Q: What does ML-r2SCAN give for the (110) surface of Rh2HfAl (space group Fm-3m)?
A: The E_ads(S) from r2SCAN is -2.57 eV.

Q: What does ML-r2SCAN give for the (221) surface of LaRhSi (space group P213)?
A: The E_ads of COOH (r2SCAN) is -2.36 eV.

Task: estimate the ML-r2SCAN result for a (0001)-oriented NiAl3Si2 surface (space group P-3, #147).
Answer: E_ads(F) from r2SCAN -1.83 eV

Task: estimate the ML model of the study of adsorption in HSE06+D4 (starting from r²SCAN's structures) result for a (110)-oriented ZnIn2CN4 surface (space group Pmn21, #31).
Answer: adsorption energy E_ads of OH calculated using HSE06 with the D4 dispersion correction 0.86 eV

Task: estimate the ML-RPBE result for a (2-1-13)-oriented SrGeIrO6 surface (space group P312, #149).
Answer: RPBE-calculated oxygen adsorption energy ΔE_O* 2.54 eV

Q: What does ML-RPBE give for a (103)-oriented AgIn3As2Te2 surface (space group P-4m2, #115)?
A: The RPBE-calculated nitrogen adsorption energy ΔE_N* is 1.81 eV.

Q: What does ML-BEEF-vdW, on RPBE's structures give for a (010)-oriented NiRuP2 surface (space group Pmn21, #31)?
A: The E_ads(H) from BEEF-vdW is -0.26 eV.

Task: estimate the ML-RPBE result for a (010)-oriented Ti13HfGe7O7 surface (space group C2, #5).
Answer: RPBE-calculated hydrogen adsorption energy ΔE_H* -0.56 eV

Task: estimate the ML-RPBE result for a (10-11)-oriented ScInAl surface (space group P-6m2, #187).
Answer: RPBE-calculated hydrogen adsorption energy ΔE_H* -0.27 eV

Task: estimate the ML-r2SCAN result for the (051) surface of TiCrCo (space group Amm2).
Answer: E_ads of H2O (r2SCAN) -1.08 eV

Task: estimate the ML-r2SCAN result for the (11-1) surface of TiTaO4 (space group P21/c).
Answer: E_ads(H) from r2SCAN 0.08 eV

Task: estimate the ML model of the study of adsorption in HSE06 (starting from r²SCAN's structures) result for the (111) surface of vasilite (Pd16S7).
Answer: HSE06 adsorption energy of S -0.74 eV

Task: estimate the ML model of the study of adsorption in HSE06+D4 (starting from r²SCAN's structures) result for a (001)-oriented BaLa2In2S7 surface (space group Pbam, #55).
Answer: adsorption energy E_ads of CH3 calculated using HSE06 with the D4 dispersion correction 1.15 eV

Q: What does ML-r2SCAN give for a (103)-oriented TmTi2Rh9 surface (space group P4/mmm, #123)?
A: The E_ads(F) from r2SCAN is -1.64 eV.

Task: estimate the ML-r2SCAN result for a (10-11)-oriented ErIr3B2 surface (space group P6/mmm, #191).
Answer: E_ads of NH3 (r2SCAN) -1.46 eV

Task: estimate the ML-r2SCAN result for the (110) surface of Fe2Te3O12 (space group Ia-3d).
Answer: E_ads of H2O (r2SCAN) -1.27 eV